ML-DD-RSH-CAM gives chlorine on the oxygen site (Cl_{O}) in Ba5P2OS [#36] (remark: further charges may be stable) a (+/0) thermodynamic transition level above the valence band edge of 1.70 eV.

ML-r²SCAN, quasi-harmonic to first order gives TiAl4SnGe5 [#193] an average linear CTE at 300 K (r2SCAN) of 11.4 10⁻⁶/K.

ML-hybrid DFT (HSE06) predicts that Ba2La2Ca3LuO10 [Pbam] has a predicted energy band gap of 0.00 eV.

ML-r²SCAN+rVV10 gives Li2HgSnTe4 [#82] a bulk elastic modulus of 27.4 GPa.